Surrogate-model predictions (not simulated directly):

ML-r2SCAN run on SbPd7 (space group I4/mmm, No. 139), (114) facet finished: workfunction = 4.97 eV
ML-r2SCAN+rVV10 run on ZrCuP (space group I4/mmm, No. 139), (105) facet finished: workfunction = 4.11 eV
ML-r2SCAN run on SrMg2Ir (space group Cmcm, No. 63), (100) facet finished: workfunction = 3.11 eV
ML-r2SCAN run on CsRh3O6 (space group P-4, No. 81), (100) facet finished: workfunction = 4.11 eV
ML-r2SCAN run on ZrInCu2Ag4Sn2 (space group P-4m2), (111) surface finished: workfunction = 4.31 eV
ML-r2SCAN run on LaZn3Al2 (space group Cmmm, No. 65), (010) facet finished: workfunction = 3.79 eV
ML-r2SCAN run on Er5Ti2 (space group P6/mmm, No. 191), (10-11) facet finished: workfunction = 3.25 eV
ML-r2SCAN run on CaAgGa (space group P-6m2, No. 187), (0001) facet finished: workfunction = 2.33 eV
ML-r2SCAN run on Co5Ni6Rh (space group Cmmm, No. 65), (170) facet finished: workfunction = 4.83 eV
ML-r2SCAN run on CuNp2O2 (space group P-4m2), (210) surface finished: workfunction = 2.70 eV
ML-r2SCAN run on HfPd6Au (space group P4/mmm, No. 123), (110) facet finished: workfunction = 4.67 eV
ML-r2SCAN run on Ac3GaO (space group Pm-3m), (310) surface finished: workfunction = 2.63 eV
ML-r2SCAN run on Ti4Ni3Pd12 (space group P6_3/mmc, No. 194), (11-22) facet finished: workfunction = 4.59 eV
ML-r2SCAN run on scandium (Sc) (space group P6_3/mmc, No. 194), (10-13) facet finished: workfunction = 3.33 eV
ML-r2SCAN run on Y6Ta2Mn3P5Se9 (space group P1, No. 1), (10-1) facet finished: workfunction = 4.09 eV
ML-r2SCAN run on La3PtZn (space group Pnma), (001) surface finished: workfunction = 2.58 eV